ML-r2SCAN+rVV10 predicts that NbSe2(0001) [P63/mmc] on AgInTe2(110) [I-42d], coincidence cell 2 (remark: this method failed a lab check) has a work of interfacial separation of 0.2 J/m2. ML-r2SCAN+rVV10 predicts that Au(111) [Fm-3m] on W2C(010) [Pbcn] (remark: this method failed a lab check) has a work of interfacial separation of 3.3 J/m2. ML-r2SCAN+rVV10 predicts that Na3OCl(110) [Pm-3m] on SrMg2N2(0001) [P-3m1] (remark: this method failed a lab check) has a work of interfacial separation of 0.7 J/m2. ML-r2SCAN+rVV10 predicts that P63mc Ru7B3(10-10) on I-42d CdSiAs2(110), fit 2 (remark: this method failed a lab check) has a work of interfacial separation of 2.9 J/m2. ML-r2SCAN+rVV10 predicts that Fm-3m Ar(110) on R-3m PtCoO2(0001) (remark: this method failed a lab check) has a work of interfacial separation of 0.4 J/m2. ML-r2SCAN+rVV10 gives NaF(100) [Fm-3m] on LaInO3(001) [Pnma] (remark: this method failed a lab check) a work of interfacial separation of 0.6 J/m2. ML-r2SCAN+rVV10 gives CaF2(110) [Fm-3m] on BaPdS2(110) [Cmcm] (remark: this method failed a lab check) a work of interfacial separation of 0.6 J/m2. ML-r2SCAN+rVV10 gives LiZnN(110) [F-43m] on Bi2Te3(0001) [R-3m] (remark: this method failed a lab check) a work of interfacial separation of 0.5 J/m2. ML-r2SCAN+rVV10 gives SrZn2P2(10-11) [P-3m1] on InSe(0001) [R3m] (remark: this method failed a lab check) a work of interfacial separation of 0.4 J/m2. ML-r2SCAN+rVV10 predicts that P-6m2 WC(10-10) on I41/amd YSi2(001), fit 3 (remark: this method failed a lab check) has a work of interfacial separation of 3.3 J/m2. ML-r2SCAN+rVV10 predicts that Nd2O2S(0001) [P-3m1] on MgTe(100) [Fm-3m] (remark: this method failed a lab check) has a work of interfacial separation of 0.7 J/m2. ML-r2SCAN+rVV10 gives R-3m KYS2(10-14) on R3m GeTe(11-20) (remark: this method failed a lab check) a work of interfacial separation of 0.5 J/m2.